Mn2Be4Co6Rh3S6 (space group C2/m); ML-r2SCAN; plasma frequency 1.89 eV
monoclinic In6ZnS7(PS4)2 (space group C2), Zn-on-In antisite, at the chemical potential limit most favorable to the defect; ML-r2SCAN with HSE06 band edges (remark: further charges may be stable); ΔHf (EF = E_VBM + Eg/2) 0.35 eV
hexagonal CeAuGe (space group P63/mmc); ML-r2SCAN; bulk modulus K 84 GPa
tetragonal MgMnTe2 (space group I-42d); ML-r2SCAN; bulk modulus K 39.9 GPa
MgSiTiON glass (20.7 at.% Mg, 17 at.% Si, 3.7 at.% Ti, 51.6 at.% O and 7 at.% N); ML-r2SCAN (remark: a learned potential made the glass); estimated energy gap including band tails 2.88 eV
monoclinic KBC2O4F2·2H2O (space group P21/c); ML-r2SCAN+rVV10; estimated bandgap 4.15 eV
F-43m GaAs(110) on a P42/mmc PtS(100) substrate; ML-r2SCAN+rVV10 with HSE06 band edges; VBO (film − the substrate) 0.28 eV
tetragonal ordered Hg0.4Mg0.4Zn0.2S (116) (space group I-4m2); ML-r2SCAN+rVV10; E_surf 0.60 J m-2
Au(110)/single-layer SnSe junction; ML-r2SCAN+rVV10; work per unit area to rigidly separate the interface 1.10 J m-2
Pnma MoO3(100) on a P-3m1 Ag2BaS2(0001) substrate; ML-r2SCAN+rVV10 with HSE06 band edges; VBO (film − the substrate) -2.46 eV
F-43m AlP(111)A on a P63/mmc MoTe2(0001) substrate; ML-r2SCAN+rVV10 with HSE06 band edges; VBO (film − the substrate) 0.04 eV
triclinic ZnTaO3F (011) (space group P-1), from the bulk band edges; ML-HSE06; IP 8.78 eV
Pt(111) on a rock salt-type ZrC(001) substrate; ML-r2SCAN+rVV10 (remark: this method failed a lab check); work of separation (WoS) 3.45 J m-2
tetragonal Ag2CdSiTe4 (space group I-42m), neutral Te vacancy defect, Te-rich; ML-r2SCAN; formation enthalpy 1.91 eV
rhombohedral CaGa2P2 (space group R-3m); ML-r2SCAN; estimated bandgap 0.30 eV
orthorhombic manganese monoselenide (MnSe) (space group Pnma), F replacing Se; ML-DD-RSH-CAM (remark: further charges may be stable); (0/+) CTL above the VBM 2.16 eV
amorphous Al66Ge27Y7 oxide; an ML model of a learned potential; mass density ρm 3.41 g cm⁻³
SiSrON glass (33.6 at.% Si, 3.7 at.% Sr, 46.4 at.% O and 16.3 at.% N); ML-r2SCAN+rVV10 (remark: a learned potential made the glass); Young's modulus 98 GPa
Si-Se-Te-Sb glass (35 at.% Se, 20 at.% Te and 6 at.% Sb, balance Si); an ML model of a learned potential; mass density ρm 3.68 g cm⁻³
cubic NbNOF6 (211) (space group I213); ML-r2SCAN+rVV10; E_surf 0.22 J m-2
NiSi in contact with F-terminated diamond(111); ML-r2SCAN with HSE06 band edges (remark: this method failed a lab check); Schottky barrier height for electrons 0.91 eV
Ni(111) on an α-MoB-type WB(110) substrate; ML-r2SCAN+rVV10 (remark: this method failed a lab check); work of separation (WoS) 4.30 J m-2
C4H14CdCl4N2 (space group P21/c); ML-HSE06; estimated bandgap 5.09 eV
triclinic Cs3AcU2Mn3Se8S (space group P-1); ML-r2SCAN+rVV10; hole eff. mass 9.1 m0
orthorhombic SrBi2O4 (space group Pmmn), Bi–Sr antisite pair, charge: 0; ML-r2SCAN+U; antisite pair formation energy (nearby sites) 1.26 eV
orthorhombic BiInS3 (space group Pnma), Pb replacing Bi; ML-HSE06 (remark: further charges may be stable); (0/+) CTL above the VBM 0.46 eV
TlAuMnF4 (space group P21/m); ML-r2SCAN; heat of formation -2.05 eV per atom
Ga0.75Al0.25Sb–InP0.5625As0.4375 heterointerface, pseudomorphic on In0.8125Ga0.1875As(001); ML-HSE06+SOC (remark: this method failed a lab check); CBO (second layer − the first layer) -0.89 eV
tetragonal ZnGa2SiAs4 (space group I-42m), Al replacing Zn; ML-HSE06 (remark: further charges may be stable); (0/+) CTL above the VBM 1.70 eV
Cr(110) on La2SiO5(−101) (X1 oxyorthosilicate structure); ML-r2SCAN+rVV10 with HSE06 band edges; Schottky barrier height for electrons 2.13 eV
β-Ga0.75Al1.25O3–β-Ga1.5Al0.5O3 heterointerface, pseudomorphic on β-Ga2O3(001); an ML model of a dielectric-dependent hybrid+SOC (remark: this method failed a lab check); VBO (first layer − the second layer) -0.20 eV
TiAl(101) on a wurtzite-type BeO(11−20) substrate; ML-r2SCAN+rVV10 with HSE06 band edges; Schottky barrier height for electrons 4.72 eV